{"compound": "In0.1875Al0.6875Ga0.125N/Al0.375Ga0.625N on GaN(0001)", "method": "ML-HSE06 + SOC", "remark": "this method failed a lab check", "electron barrier from the first layer into the second [eV]": 0.21}
{"compound": "In0.1875Al0.8125As/ZnSe on InP(110)", "method": "ML-HSE06 + SOC", "remark": "this method failed a lab check", "electron barrier from the first layer into the second [eV]": -0.51}
{"compound": "ZnO/Al0.125Ga0.875N heterostructure, strained to GaN (10−10)", "method": "ML-HSE06 + SOC", "remark": "this method failed a lab check", "electron barrier from the first layer into the second [eV]": 0.47}
{"compound": "InAs/In0.3125Al0.6875As0.4375Sb0.5625 heterostructure, strained to Hg0.6875Zn0.3125Se (001)", "method": "ML-HSE06 + SOC", "remark": "this method failed a lab check", "electron barrier from the first layer into the second [eV]": 1.21}
{"compound": "Si0.5Ge0.5/Si0.84375Ge0.15625 heterostructure, strained to Ge0.9375Sn0.0625 (001)", "method": "ML-HSE06 + SOC", "remark": "this method failed a lab check", "electron barrier from the first layer into the second [eV]": -0.30}
{"compound": "Sn/Zn0.6875Cd0.3125S heterostructure, strained to GaAs (001)", "method": "ML-HSE06 + SOC", "remark": "this method failed a lab check", "electron barrier from the first layer into the second [eV]": -0.06}
{"compound": "Al0.5Ga0.5Sb/In0.125Al0.875As0.0625Sb0.9375 heterostructure, strained to In0.125Ga0.875Sb (001)", "method": "ML-HSE06 + SOC", "remark": "this method failed a lab check", "electron barrier from the first layer into the second [eV]": 0.13}
{"compound": "Ge0.9375Sn0.0625/In0.1875Al0.8125As heterostructure, strained to Al0.6875Ga0.3125As (001)", "method": "ML-HSE06 + SOC", "remark": "this method failed a lab check", "electron barrier from the first layer into the second [eV]": 0.19}
{"compound": "In0.6875Al0.125Ga0.1875As/Al0.4375Ga0.5625As0.125Sb0.875 heterostructure, strained to In0.125Al0.875Sb (001)", "method": "ML-HSE06 + SOC", "remark": "this method failed a lab check", "electron barrier from the first layer into the second [eV]": 0.96}
{"compound": "InAs/In0.3125Al0.6875P on Si0.5Ge0.5(001)", "method": "ML-HSE06 + SOC", "remark": "this method failed a lab check", "electron barrier from the first layer into the second [eV]": 0.60}
{"compound": "In0.375Ga0.625As/Al0.9375Ga0.0625As on InP(110)", "method": "ML-HSE06 + SOC", "remark": "this method failed a lab check", "electron barrier from the first layer into the second [eV]": 0.77}
{"compound": "Zn0.3125Cd0.6875Se/In0.5Ga0.5As0.875Sb0.125 heterostructure, strained to GaSb (110)", "method": "ML-HSE06 + SOC", "remark": "this method failed a lab check", "electron barrier from the first layer into the second [eV]": -0.36}
{"compound": "Al0.75Ga0.25Sb/In0.8125Al0.0625Ga0.125As0.9375Sb0.0625 on GaSb(001)", "method": "ML-HSE06 + SOC", "remark": "this method failed a lab check", "electron barrier from the first layer into the second [eV]": -1.31}
{"compound": "InAs0.625P0.375/AlAs0.25Sb0.75 heterostructure, strained to InAs (110)", "method": "ML-HSE06 + SOC", "remark": "this method failed a lab check", "electron barrier from the first layer into the second [eV]": 1.21}
{"compound": "MgSe0.75Te0.25/Al0.5625Ga0.4375Sb heterostructure, strained to InAs (001)", "method": "ML-HSE06 + SOC", "remark": "this method failed a lab check", "electron barrier from the first layer into the second [eV]": 0.16}
{"compound": "AlAs0.5625Sb0.4375/AlAs0.5625P0.4375 heterostructure, strained to In0.82Al0.18As (001)", "method": "ML-HSE06 + SOC", "remark": "this method failed a lab check", "electron barrier from the first layer into the second [eV]": -0.43}
{"compound": "Cd0.3125Mg0.6875S/AlP0.75Sb0.25 heterostructure, strained to GaAs (001)", "method": "ML-HSE06 + SOC", "remark": "this method failed a lab check", "electron barrier from the first layer into the second [eV]": 0.00}
{"compound": "Al0.375Ga0.625P0.8125Sb0.1875/In0.125Ga0.875As heterostructure, strained to InP (001)", "method": "ML-HSE06 + SOC", "remark": "this method failed a lab check", "electron barrier from the first layer into the second [eV]": -0.35}
{"compound": "Hg0.625Mg0.375Se/Hg0.375Cd0.625Se0.5625Te0.4375 on CdTe(110)", "method": "ML-HSE06 + SOC", "remark": "this method failed a lab check", "electron barrier from the first layer into the second [eV]": 0.20}
{"compound": "In0.375Ga0.625As0.8125Sb0.1875/In0.75Ga0.25As on InP(001)", "method": "ML-HSE06 + SOC", "remark": "this method failed a lab check", "electron barrier from the first layer into the second [eV]": -0.20}
{"compound": "Ge0.875Sn0.125/Si0.875Ge0.125 heterostructure, strained to Si0.875Ge0.125 (001)", "method": "ML-HSE06 + SOC", "remark": "this method failed a lab check", "electron barrier from the first layer into the second [eV]": -0.25}
{"compound": "Cd0.125Mg0.875Te/CdS0.1875Se0.125Te0.6875 heterostructure, strained to CdTe (001)", "method": "ML-HSE06 + SOC", "remark": "this method failed a lab check", "electron barrier from the first layer into the second [eV]": -1.19}
{"compound": "In0.125Al0.4375Ga0.4375As/In0.25Ga0.75P heterostructure, strained to GaAs (110)", "method": "ML-HSE06 + SOC", "remark": "this method failed a lab check", "electron barrier from the first layer into the second [eV]": -0.05}
{"compound": "CdS/In0.625Al0.375As heterostructure, strained to InP (110)", "method": "ML-HSE06 + SOC", "remark": "this method failed a lab check", "electron barrier from the first layer into the second [eV]": 0.37}